# Predictions of a model fitted to DFT for known or invented materials

Formula	Symmetry	Case	Theory	Remark	Result
Cu3Ga6Sc6La	Pnma, orthorhombic	-	ML-DFT (r2SCAN)	-	predicted electronic band gap 0.00 eV
a-Cu0.45B0.39W0.16	-	-	ML-DFT (r2SCAN)	a learned potential made the glass	formation energy per atom 0.12 eV per atom
Sc4BS3	R-3m, rhombohedral	-	ML-hybrid DFT (HSE06)	-	predicted electronic band gap 0.00 eV
Fe3Mn(100)	I4/mmm, tetragonal	-	ML-DFT (r2SCAN)	-	γ_surf 2.23 J/m²
Ag2Sn	I4/mmm	-	ML-DFT (r2SCAN)	-	Drude plasma energy ħΩ_p 7.73 eV
SbGdO4	I41/a, tetragonal	H interstitial defect (H_i)	ML-hybrid DFT (HSE06)	further charges may be stable	ε(0/1-) − E_v 3.80 eV
tetragonal BiOBr (001) on a cubic ZnS (100) substrate	-	-	ML-r2SCAN+rVV10	this method failed a lab check	work of separation W_sep 0.34 J/m²
Cu5In10Ti3	P-3m1, trigonal	-	ML-DFT (r2SCAN)	-	E_f -0.12 eV per atom